# Estimates from a network trained on simulations

KBrO2 in Cmcm, (010) surface by ML-r2SCAN → ionization energy 4.53 eV
BNSO5F2 in P1, (1-20) surface by ML-r2SCAN → ionization energy 8.73 eV
CaMgO2(101) surface in Pnma, No. 62 by ML-r2SCAN → ionization energy 4.26 eV
BaZnAs2O7(100) surface in P21/c, No. 14 by ML-r2SCAN → ionization energy 6.40 eV